formula & symmetry & system & method & remark & result \\
\hline
Na2Pb7O14 & P-1 & - & ML-r2SCAN+U & - & modulus of elasticity in shear 32.4 GPa \\
ZrN(100)/single-layer PbI2 contact & - & - & ML-r2SCAN+rVV10 & - & rigid work of separation 1.53 J m⁻² \\
BeGeN2 & I-42d & Sb at the Ge position & ML-DD-RSH-CAM & further charges may be stable & (−1/0) thermodynamic transition level above the valence band edge 4.59 eV \\
Rb2NbBr5Cl & I4mm & - & ML-r2SCAN+rVV10 & - & CBM effective mass 1.67 m_0 \\